Crystal & Symmetry & Case & Method & Valence band maximum below the vacuum level [eV] \\
\hline
Ba3 Ni4 O9 & C2, monoclinic & (001)-oriented surface, from the bulk band edges & ML-r2SCAN+U & 4.19 \\
InGaSe3 & P-31m & (0001) surface, from the bulk band edges & ML-HSE06 hybrid DFT & 6.46 \\
N7 P3 Sb2 & P-421m, tetragonal & (102)-oriented surface, from the bulk band edges & ML-r2SCAN+rVV10 & 5.75 \\
CsTa2F12 & P-1 & (100) surface, from the bulk band edges & ML-r2SCAN+rVV10 & 10.04 \\
F5 Na1 Sb1 & Pm, monoclinic & (11-2)-oriented surface, from the bulk band edges & ML-HSE06 hybrid DFT & 8.74 \\
Br9 Tl3 V2 & P63/mmc, hexagonal & (0001)-oriented surface, from the bulk band edges & ML-HSE06 hybrid DFT & 6.75 \\
Ge1 O6 Se2 & P21/c, monoclinic & (112)-oriented surface, from the bulk band edges & ML-r2SCAN meta-GGA & 8.38 \\
O5 Sr1 Zr2 & Cmcm, orthorhombic & (010)-oriented surface, from the bulk band edges & ML-HSE06 hybrid DFT & 6.76 \\
Cu1 Hf1 O6 Y2 & Pbcn, orthorhombic & (130)-oriented surface, from the bulk band edges & ML-HSE06 hybrid DFT & 6.73 \\
Co1 O7 Ra1 Rb3 U1 & I212121, orthorhombic & (102)-oriented surface, from the bulk band edges & ML-HSE06 hybrid DFT & 4.60 \\
Cu3 S4 V1 & P-43m, cubic & (100)-oriented surface, from the bulk band edges & ML-HSE06 hybrid DFT & 4.99 \\
MgZn4InGaO8 & R3m & (01-18) surface, from the bulk band edges & ML-r2SCAN meta-GGA & 6.00 \\